# Machine-learning estimates for possibly hypothetical materials (not simulated directly)

We ran ML-r2SCAN meta-GGA on Dy6Co4Ag3Pd5 in Fm-3m and found that its resistivity at 300 K is 44.8 μΩ cm.
We ran ML-r2SCAN meta-GGA on Ge2 Nb6 P1 in P-62m, #189 and found that its resistivity at 300 K is 60 μΩ cm.
We ran ML-r2SCAN meta-GGA on Al1 Ga2 Ge1 Ta2 in Pccm, #49 and found that its resistivity at 300 K is 25.8 μΩ cm.
When Ag1 Nb1 Ni14 Ti8 in P2/c, #13 is calculated with ML-DFT (PBEsol), the resistivity at 300 K is 68 μΩ cm.
When C2 Ga2 Ti3 V1 in P3m1, #156 is calculated with ML-DFT (PBEsol), the resistivity at 300 K is 23.5 μΩ cm.
We ran ML-r2SCAN meta-GGA on ZrRh3 in Pm-3m and found that its resistivity at 300 K is 10.7 μΩ cm.
When B2 Cr3 in P4/mbm, #127 is calculated with ML-r2SCAN meta-GGA, the resistivity at 300 K is 35.7 μΩ cm.
We ran ML-r2SCAN meta-GGA on Zn2Ag2CSeO in P2 and found that its resistivity at 300 K is 36.3 μΩ cm.
When Ba1 Na2 in P63/mmc, #194 is calculated with ML-r2SCAN meta-GGA, the resistivity at 300 K is 46.1 μΩ cm.
We ran ML-r2SCAN meta-GGA on Sc3Pd12Al in P4/mmm and found that its resistivity at 300 K is 21.2 μΩ cm.
We ran ML-PBEsol with spin–orbit coupling on CaIr2Ge2 in I4/mmm and found that its resistivity at 300 K is 16.7 μΩ cm.
When Pd3Te8 in R-3 is calculated with ML-r2SCAN meta-GGA, the resistivity at 300 K is 46.3 μΩ cm.
We ran ML-DFT (PBEsol) on Mn1 Pt5 in P-31m, #162 and found that its resistivity at 300 K is 19.8 μΩ cm.
When Cu2 In1 Sn2 in P4/nmm, #129 is calculated with ML-r2SCAN meta-GGA, the resistivity at 300 K is 12.2 μΩ cm.
We ran ML-DFT (PBEsol) on AsTe2Se6 in C2/m and found that its resistivity at 300 K is 101 μΩ cm.
We ran ML-DFT (PBEsol) on Ca3Y2Mn3NiIr9 in P63/mmc and found that its resistivity at 300 K is 82 μΩ cm.
We ran ML-PBEsol with spin–orbit coupling on Mg2 Rh3 V1 in Cmmm, #65 and found that its resistivity at 300 K is 28.0 μΩ cm.
When Si4 V5 in Pnma, #62 is calculated with ML-DFT (PBEsol), the resistivity at 300 K is 122 μΩ cm.
When Ca3 Cu2 Ru1 in P63/mcm, #193 is calculated with ML-r2SCAN meta-GGA, the resistivity at 300 K is 26.8 μΩ cm.
When Cu2YO2 in P-3m1 is calculated with ML-DFT (PBEsol), the resistivity at 300 K is 28.1 μΩ cm.
When Ge2 Mg4 Pt1 Rh1 in P-6m2, #187 is calculated with ML-r2SCAN meta-GGA, the resistivity at 300 K is 12.1 μΩ cm.
We ran ML-r2SCAN meta-GGA on Ce7PrHg8 in Pm-3m and found that its resistivity at 300 K is 82 μΩ cm.
When Pb6 Tb1 Zr1 in Fm-3m, #225 is calculated with ML-r2SCAN meta-GGA, the resistivity at 300 K is 36.7 μΩ cm.
When CaCu2Ga3 in P6/mmm is calculated with ML-r2SCAN meta-GGA, the resistivity at 300 K is 11.3 μΩ cm.